Approximate values: calculated results with some random noise added.

Turning to S on O's site next to a vacancy of Ga in beta-Ga2O3 (C2/m) (remark: S_O–v_Ga(+5) may not be converged; S_O–v_Ga(+3) can rearrange into a lower defect; S_O–v_Ga can rearrange into a lower defect), the approximate r2SCAN (+5/+3) thermodynamic transition level above the valence band edge amounts to 0.37 eV.
The approximate HSE06 (0/−1) thermodynamic transition level above the valence band edge for a $\mathrm{C_{N}}$ center in beta-trisilicon tetranitride (#176) is 1.71 eV.
For the (+1/0) thermodynamic transition level above the valence band edge for the $\mathrm{Ti_{Hf}}$–$\mathrm{La_{Hf}}$ complex in monoclinic ordered Hf$_{0.5}$Zr$_{0.5}$O$_{2}$ (#7, ordered alloy phase) (remark: the host may rearrange around La_Hf–Ti_Hf(+1)), the approximate HSE06 value is about 0.27 eV.
For the $\mathrm{Hf_{Si}}$–$\mathrm{Al_{Si}}$ complex in beta-trisilicon tetranitride (remark: some electrons of Al_Si–Hf_Si(-2) may be the host's own), the approximate HSE06 (−1/−2) thermodynamic transition level above the valence band edge is about 5.09 eV.
In this work, the (0/−1) thermodynamic transition level above the valence band edge for the $\mathrm{Va_{Mg}}$–$\mathrm{Al_{Mg}}$ complex in MgO (magnesium monoxide) at the approximate r2SCAN level is 0.92 eV.
For the $\mathrm{O_{i}}$–$\mathrm{Zr_{Hf}}$ complex in monoclinic hafnium dioxide, the (0/−2) thermodynamic transition level above the valence band edge expected from approximate PBE0 is about 2.8 eV.
The value we adopt for the approximate HSE06 (+3/+2) thermodynamic transition level above the valence band edge of the $\mathrm{H_{i}}$–$\mathrm{La_{Al}}$ complex in alpha-aluminium oxide (#167) (remark: the host may rearrange around La_Al–H_i(+3)) is about -0.01 eV.
Evaluating the (+1/0) thermodynamic transition level above the valence band edge for In on Sn's site next to interstitial H in rutile SnO2 (P42/mnm) with approximate HSE06 gives 0.11 eV.
For the $\mathrm{Ta_{Hf}}$–$\mathrm{Ga_{Hf}}$ complex in monoclinic ordered Hf$_{0.5}$Zr$_{0.5}$O$_{2}$ (#7, ordered alloy phase), approximate PBE0 gives the (−1/−2) thermodynamic transition level above the valence band edge as about 5.9 eV.
Entry for the $\mathrm{F_{O}}$–$\mathrm{C_{O}}$ complex in bixbyite indium sesquioxide (#206) (remark: C_O–F_O(+7) may not be converged; the host may rearrange around C_O–F_O(+5); C_O–F_O(+5) may not be converged): approximate PBE0 (+7/+5) thermodynamic transition level above the valence band edge = about 0.8 eV.
Question: For the $\mathrm{Va_{Al}}$–$\mathrm{Sr_{La}}$ complex in rhombohedral lanthanum aluminum oxide (remark: the host may rearrange around Sr_La–v_Al(+1); a lower state of Sr_La–v_Al(+1) may be missing; the host may rearrange around Sr_La–v_Al(0)), what is the (+1/0) thermodynamic transition level above the valence band edge in approximate HSE06? Answer: 1.35 eV.
The approximate HSE06 value of the (+1/0) thermodynamic transition level above the valence band edge for the $\mathrm{Ta_{Hf}}$–$\mathrm{N_{O}}$ complex in ferroelectric orthorhombic hafnium dioxide is 2.12 eV.
According to approximate HSE06, the (0/−1) thermodynamic transition level above the valence band edge for the $\mathrm{Va_{Si}}$–$\mathrm{P_{Ge}}$ complex in zinc blende Si$_{0.5}$Ge$_{0.5}$ (#216, ordered alloy phase) equals 0.73 eV.
Entry for the $\mathrm{Ti_{Hf}}$–$\mathrm{Sc_{Hf}}$ complex in ferroelectric orthorhombic hafnium dioxide (remark: the host may rearrange around Sc_Hf–Ti_Hf(+1); the host may rearrange around Sc_Hf–Ti_Hf(+2)): approximate HSE06 (+2/+1) thermodynamic transition level above the valence band edge = about 0.08 eV.
With the approximate r2SCAN functional, the (+4/+3) thermodynamic transition level above the valence band edge for the $\mathrm{Va_{Ga}}$–$\mathrm{N_{O}}$ complex in β-gallia (remark: N_O–v_Ga can rearrange into a lower defect) works out to about 1.70 eV.
The entry for Al on Si's site next to a vacancy of O in HfSiO4 (I41/amd) records the approximate HSE06 (−1/−2) thermodynamic transition level above the valence band edge as 6.9 eV.
